{"formula": "ZnCd2Se3", "sg": "Cc, No. 9", "case": "calculated at 300 K", "xc": "ML-r²SCAN+rVV10", "lattice thermal conductivity without isotope scattering [W/mK]": 4.2}
{"formula": "ZnSmCsTe3", "sg": "Cmcm, No. 63", "xc": "ML-r²SCAN", "isotropic average of the lattice thermal conductivity tensor at 300 K without isotopic disorder (phonon Boltzmann equation, r2SCAN meta-GGA) [W/mK]": 0.86}
{"formula": "CdZn3BeTe3Se2", "sg": "P1, No. 1", "xc": "ML-r²SCAN", "isotropic average of the lattice thermal conductivity tensor at 300 K without isotopic disorder (phonon Boltzmann equation, r2SCAN meta-GGA) [W/mK]": 6.7}
{"formula": "ordered GaSb0.75As0.25", "sg": "I-42m, No. 121", "case": "calculated at 300 K", "xc": "ML-r²SCAN+rVV10", "lattice thermal conductivity without isotope scattering [W/mK]": 23.1}
{"formula": "ordered Zn0.2Cd0.8O", "sg": "I-4, No. 82", "case": "calculated at 300 K", "xc": "ML-r²SCAN", "lattice thermal conductivity without isotope scattering [W/mK]": 7.8}
{"formula": "Cu2Bi2O5", "sg": "P42/m, No. 84", "xc": "ML-r²SCAN", "isotropic average of the lattice thermal conductivity tensor at 300 K without isotopic disorder (phonon Boltzmann equation, r2SCAN meta-GGA) [W/mK]": 4.4}
{"formula": "In2Zn4Na2Te7O", "sg": "C2, No. 5", "case": "calculated at 300 K", "xc": "ML-r²SCAN+rVV10", "lattice thermal conductivity without isotope scattering [W/mK]": 1.39}
{"formula": "cadmium metasilicate", "sg": "R3c, No. 161", "case": "calculated at 300 K", "xc": "ML-r²SCAN", "lattice thermal conductivity without isotope scattering [W/mK]": 7.5}
{"formula": "HgCuNaSiS4", "sg": "Pc, No. 7", "case": "temperature: 300", "xc": "ML-r²SCAN+rVV10", "isotropic average of the lattice thermal conductivity tensor at 300 K without isotopic disorder (phonon Boltzmann equation, r2SCAN meta-GGA) [W/mK]": 0.67}
{"formula": "Ba2LaTaO6", "sg": "R-3", "case": "at 300 K", "xc": "ML-r²SCAN", "lattice thermal conductivity without isotope scattering [W/mK]": 1.18}
{"formula": "BiKRb2O3", "sg": "Pnma, No. 62", "xc": "ML-r²SCAN", "isotropic average of the lattice thermal conductivity tensor at 300 K without isotopic disorder (phonon Boltzmann equation, r2SCAN meta-GGA) [W/mK]": 0.81}
{"formula": "CuPO3", "sg": "R-3, No. 148", "case": "calculated at 300 K", "xc": "ML-r²SCAN", "lattice thermal conductivity without isotope scattering [W/mK]": 1.97}
{"formula": "SiGe7PN7", "sg": "C2/c, No. 15", "xc": "ML-r²SCAN", "isotropic average of the lattice thermal conductivity tensor at 300 K without isotopic disorder (phonon Boltzmann equation, r2SCAN meta-GGA) [W/mK]": 31.6}
{"formula": "Sr2Rb2SbAsO6", "sg": "P21, No. 4", "case": "temperature: 300", "xc": "ML-r²SCAN", "isotropic average of the lattice thermal conductivity tensor at 300 K without isotopic disorder (phonon Boltzmann equation, r2SCAN meta-GGA) [W/mK]": 0.74}
{"formula": "Sr4Te2S5O5", "sg": "P21/c, No. 14", "case": "calculated at 300 K", "xc": "ML-r²SCAN+rVV10", "lattice thermal conductivity without isotope scattering [W/mK]": 1.09}
{"formula": "W7RuSi16O48", "sg": "C2, No. 5", "case": "calculated at 300 K", "xc": "ML-r²SCAN", "lattice thermal conductivity without isotope scattering [W/mK]": 4.9}
{"formula": "MoNbKO6", "sg": "P3, No. 143", "case": "calculated at 300 K", "xc": "ML-r²SCAN+U", "lattice thermal conductivity without isotope scattering [W/mK]": 2.09}
{"formula": "FeB2O4", "sg": "P-1, No. 2", "case": "calculated at 300 K", "xc": "ML-r²SCAN+U", "lattice thermal conductivity without isotope scattering [W/mK]": 13.8}
{"formula": "AgY5Te8", "sg": "P-42m", "case": "at 300 K", "xc": "ML-r²SCAN+rVV10", "lattice thermal conductivity without isotope scattering [W/mK]": 1.12}
{"formula": "CrIn31P32", "sg": "P42/mnm", "case": "at 300 K", "xc": "ML-r²SCAN+rVV10", "lattice thermal conductivity without isotope scattering [W/mK]": 17.8}
{"formula": "ordered Zn0.25Hg0.75Ag2Se2", "sg": "C2, No. 5", "case": "temperature: 300", "xc": "ML-r²SCAN", "isotropic average of the lattice thermal conductivity tensor at 300 K without isotopic disorder (phonon Boltzmann equation, r2SCAN meta-GGA) [W/mK]": 0.268}
{"formula": "Sr2ZnSb2", "sg": "Ibam", "case": "at 300 K", "xc": "ML-r²SCAN+rVV10", "lattice thermal conductivity without isotope scattering [W/mK]": 1.91}
{"formula": "Al2PdBaO6", "sg": "Cmmm, No. 65", "case": "calculated at 300 K", "xc": "ML-r²SCAN", "lattice thermal conductivity without isotope scattering [W/mK]": 12.9}
{"formula": "GaZn3Li3As4", "sg": "P-43m, No. 215", "case": "temperature: 300", "xc": "ML-r²SCAN", "isotropic average of the lattice thermal conductivity tensor at 300 K without isotopic disorder (phonon Boltzmann equation, r2SCAN meta-GGA) [W/mK]": 4.1}